Surrogate-model predictions

ML-estimated hybrid DFT (HSE06) gives Te on O's site next to interstitial H in HfO2 (Pca21) a pair binding energy for (Te$_\text{O}$-H$_\text{i}$)$^{•••••}$ from Te$_\text{O}^{••••}$ + H$_\text{i}^{•}$ (> 0 is attractive) of -0.26 eV. ML-hybrid DFT (HSE06) predicts that the zirconium–lithium complex (Zr$_\text{Al}$–Li$_\text{Al}$) in sapphire (alumina) has a pair binding energy for E$_F$ at midgap (> 0 is attractive) of 1.32 eV.